Surrogate-model predictions for known or invented materials (not first-principles results)

La2PdZn3 (Pmm2) | ML-DFT (r2SCAN) | density of states at the Fermi energy: 0.69 per eV per atom
Sr<sub>2</sub>Y<sub>4</sub>Co<sub>4</sub>Si<sub>3</sub>Pd<sub>2</sub> (Fdd2) | ML-DFT (r2SCAN) | R at λ = 650 nm: 52.4 %
Ba2AgIn2 (C2/m) | ML-DFT (r2SCAN) | volume: 34.7 A^3/atom
Po8Se3SO28 (C2/m) | ML-r2SCAN+rVV10 shifted to the HSE06 gap | refractive index n<sub>c</sub> at 589 nm: 2.19
Ni<sub>3</sub>In<sub>5</sub>Zn<sub>10</sub>Sc<sub>9</sub> (P-62m) | ML-DFT (r2SCAN) | imaginary part of the interband dielectric function at 1.25 eV: 28.2
Pd<sub>2</sub>Y<sub>2</sub>O<sub>7</sub> (Fd-3m) | ML-DFT (r2SCAN) | lower limit of lattice thermal conductivity: 1.63 W/mK
Pb<sub>2</sub>BaO<sub>2</sub>Te (P-3m1) | ML-hybrid DFT (HSE06) | estimated E<sub>g</sub>^dir (with SOC): 1.60 eV
Rh<sub>8</sub>PtIrBa<sub>2</sub> (P-3m1) | ML-DFT (r2SCAN) | imaginary part of the interband dielectric function at 1 eV: 53.4
Mo<sub>2</sub>Sr<sub>3</sub>O<sub>7</sub> (Cc) | ML-r2SCAN+U and HSE06 | largest piezoelectric shear constant d: 5.5 pC/N
Cu2TaSe2(AsSe4) (P-1), (001) surface, from the bulk band edges | ML-DFT (r2SCAN) | electron affinity (EA): 4.86 eV
VHgTe<sub>2</sub> (Pna2<sub>1</sub>) | ML-DFT (r2SCAN) | Fröhlich α (holes): 0.81
MgRbBr<sub>3</sub> (P6<sub>3</sub>/mmc) | ML-r2SCAN+rVV10 and r2SCAN | Fröhlich α (holes): 6.9